Machine-learning estimates

| Formula | Symmetry | System | Functional | Result |
|---|---|---|---|---|
| LuCuAl intermetallic | Imma | (112)-oriented surface | ML-GGA-PBEsol | work function 3.8 eV |
| Na3Ga3Se4S2 | P-62m | - | ML-r2SCAN+rVV10 | hole mass 1.1 m_e |
| K2TeS3 | Pnma | temperature: 300 K | ML-r2SCAN+rVV10 | isotopically pure lattice thermal conductivity 0.7 W/(m K) |
| BrCeN2(10-14) surface | R-3m | - | ML-r2SCAN+rVV10 | surface energy 0.5 J/m² |